Surrogate-model predictions

According to ML-estimated DFT-r2SCAN, O diffusing interstitially in fcc Al has a migration barrier of 0.85 eV. According to surrogate DFT-HSE06, diffusion of the As<sub>C</sub>-V<sub>C</sub> complex in 3C-SiC (q=0) has a migration barrier of 4.95 eV. At the ML-predicted DFT-HSE06 level, O migration by the interstitial mechanism in Ge (space group Fd-3m) (diamond-cubic, charge -2) shows a migration barrier of 1.39 eV. According to surrogate DFT-r2SCAN, Ni diffusing interstitially in θ-Al<sub>2</sub>O<sub>3</sub> (q=+1) has a migration barrier of 0.17 eV. According to estimated DFT-r2SCAN, Y migration by the interstitial mechanism in AlN (space group P63mc) (wurtzite, charge +3) has a migration barrier of 1.72 eV. According to surrogate DFT-r2SCAN, diffusion of the Ga<sub>Be</sub>-V<sub>Be</sub> complex in wurtzite BeO (q=-1) has a migration barrier of 1.98 eV. According to ML-predicted DFT-r2SCAN, diffusion of the Se<sub>Ti</sub>-V<sub>Ti</sub> complex in hcp Ti has a migration barrier of 1.09 eV. At the ML-estimated DFT-HSE06 level, Ag migration by the interstitial mechanism in ZrSiO4 (space group I41/amd) (zircon-type, charge +2) shows a migration barrier of 0.32 eV. At the ML-DFT-r2SCAN level, diffusion of the S<sub>Si</sub>-V<sub>Si</sub> complex in fluorite-type CoSi<sub>2</sub> shows a migration barrier of 2.2 eV. According to ML-DFT-HSE06, Ti diffusing interstitially in zinc blende GaSb (q=+1) has a migration barrier of 1.36 eV. At the ML-estimated DFT-r2SCAN level, Ag diffusing interstitially in α-quartz GeO<sub>2</sub> (q=0) shows a migration barrier of 0.19 eV. According to surrogate DFT-r2SCAN, S diffusing interstitially in rhombohedral LiTaO<sub>3</sub> (q=0) has a migration barrier of 0.72 eV. According to ML-estimated DFT-HSE06, Zr diffusing interstitially in ordered zinc blende SiGe (q=+2) has a migration barrier of 1.98 eV. At the ML-estimated DFT-HSE06 level, Pt diffusing interstitially in tetragonal SnO (q=+2) shows a migration barrier of 1.16 eV. According to ML-estimated DFT-r2SCAN, diffusion of the K<sub>Ca</sub>-V<sub>Ca</sub> complex in fluorite-type CaF<sub>2</sub> (q=-3) has a migration barrier of 2.38 eV. At the ML-DFT-r2SCAN level, diffusion of the Ta<sub>Y</sub>-V<sub>Y</sub> complex in rhombohedral YOF (q=-1) shows a migration barrier of 3.45 eV. At the estimated DFT-r2SCAN level, diffusion of the Ni<sub>In</sub>-V<sub>In</sub> complex in bixbyite In<sub>2</sub>O<sub>3</sub> (q=-4) shows a migration barrier of 1.9 eV. According to ML-predicted DFT-HSE06, As diffusing interstitially in ordered ferroelectric HfZrO<sub>4</sub> (q=+3) has a migration barrier of 1.93 eV. At the surrogate DFT-r2SCAN level, Bi diffusing interstitially in monoclinic HfO<sub>2</sub> (q=+1) shows a migration barrier of 2.28 eV. At the surrogate DFT-r2SCAN level, P migration by the vacancy mechanism in NiSi (space group Pnma) (orthorhombic, on Ni's site, paired with a vacancy of Ni) shows a migration barrier of 2.1 eV. According to ML-estimated DFT-HSE06, Co diffusing interstitially in monoclinic ZrO<sub>2</sub> (q=0) has a migration barrier of 2.04 eV. According to ML-predicted DFT-HSE06, diffusion of the Sn<sub>Si</sub>-V<sub>Si</sub> complex in diamond-cubic Si (q=+2) has a migration barrier of 1.97 eV. At the ML-DFT-HSE06 level, Si diffusing interstitially in bixbyite Y<sub>2</sub>O<sub>3</sub> (q=+2) shows a migration barrier of 1.84 eV. At the ML-predicted DFT-r2SCAN level, Cr migration by the interstitial mechanism in Cu2O (space group Pn-3m) (cuprite, charge +1) shows a migration barrier of 0.5 eV.